Rough figures, taken from calculations and perturbed at random

Crystal	Symmetry	System	Theory	Remark	Eb (EF at the CBM, positive = bound) [eV]
ordered Hf0.5Zr0.5O2	Pc	Ga_{Hf}–Si_{Hf}, ordered arrangement of the alloy atoms	approximate DFT-HSE06	some electrons of Ga_Hf–Si_Hf(-3) may be the host's own; some electrons of Ga_Hf(-3) may be the host's own; the host may rearrange around Ga_Hf(-3); some electrons of Si_Hf(-2) may be the host's own	-0.5